These notes report only estimates from a machine-learned model of what the named methods would give, not calculations or measurements. Some random noise has been added.

With the estimated hybrid DFT (HSE06) functional, the association energy (positive if bound) for neutral defects for a $\mathrm{C_{Ge}}$-$\mathrm{P_{O}}$ pair in α-quartz GeO$_{2}$ (P3$_{1}$21) works out to 1.3 eV.
When an interface holding Zr at 2/3 monolayer coverage between Ta(110) and rock salt-type ZrN(001) (remark: this method has passed no lab check, and failed one on pairs that react) is treated with estimated r2SCAN+rVV10, the relaxed work of separation (cost per unit area of detaching the film, with the impurity on the more favourable face) is 3.2 J/m2.
We report the estimated DFT (r2SCAN) interface segregation energy (lowest-energy interface site minus semiconductor bulk site) for the Hf interstitial sitting between the Pt2Ge film and the Si(100) surface (remark: an idealized interface) as -3.2 eV.
For reference, the estimated hybrid DFT (HSE06) binding energy Eb (positive if bound) for neutral defects for a N(Si)-Ru(i) pair in zinc-blende SiGe (#216, ordered alloy phase) is about 1.4 eV.
At the estimated DFT (r2SCAN) level, the bulk-to-interface segregation energy for one Bi atom in place of a host Ge atom placed at the La-on-Ge(111) interface (remark: an idealized interface) is -2.9 eV.
With exchange and correlation described by estimated DFT (r2SCAN), the bulk-to-interface segregation energy for C at a site normally held by Si sitting between the TaPt2 film and the Si(100) surface (remark: an idealized interface) is -0.7 eV.
Entry for Ag(111)/spinel-type MgAl2O4(001) with a sheet density of 3.1e14 O atoms per cm² between film and substrate (remark: not checked against measurements): estimated DFT (r2SCAN) relaxed work of separation = 0.6 J/m2.
The estimated hybrid DFT (HSE06) full dissociation energy (cost of separating the cluster into a vacancy and individual dopants, all neutral) for a single Mg2NV defect in diamond-cubic Ge (Fd-3m) is 3.9 eV.
With exchange and correlation described by estimated DFT (r2SCAN), the interface segregation energy for the As_Ge substitutional defect located at the Ge(111)/Sr (fcc) boundary (remark: an idealized interface) is about -1.1 eV.
Question: For a layer of TiN(001) on a substrate of B-type pentoxide-type Nb2O5(111) with 12.9 O atoms per square nanometre sandwiched between them (remark: this method failed a lab check: a work of adhesion's change between two substrates), what is the film-substrate work of separation (including relaxation, with the impurity remaining on the surface where it is more stable) in estimated r2SCAN+rVV10? Answer: 0.4 J/m2.
